Crystal; Symmetry; Functional; B_0 [GPa]
AlCu7Ni10Pd6; #2; ML-r²SCAN; 184
Cl6In2KNp; #146; ML-r2SCAN+rVV10; 16.4
B2 rubidium fluoride; -; ML-r²SCAN; 35.8
IrO (iridium monoxide); #123; ML-r²SCAN; 279